Machine-learning estimates, not calculations

Crystal  System  Theory  Result
Hf0.5Zr0.5O2 in hafnia's polar orthorhombic form, with Hf and Zr in alternate (001) planes  As replacing a Hf atom beside an Al atom occupying a Zr site  ML-estimated HSE06  binding energy for Al_Zr(-1) + As_Hf(+1) → Al_Zr–As_Hf(0) 0.52 eV
crystalline InGaZnO4, with Ga and Zn ordered in rows  substitutional Mg on the Ga sublattice beside B replacing a Zn atom  ML-HSE06  fixed-charge binding energy (q = 0) 0.53 eV
β-SiC  nearest-neighbor pair of sulfur at a carbon site and substitutional hydrogen on the silicon sublattice  estimated HSE06  binding energy (positive if they attract) (Fermi level at the valence band's top) 2.31 eV
hexagonal GaN  single Ga vacancy as a nearest neighbour of the V_Ga defect  ML-estimated HSE06  stabilization energy of the pair in v_Ga(-1) + v_Ga(0) → v_Ga–v_Ga(-1) 1.04 eV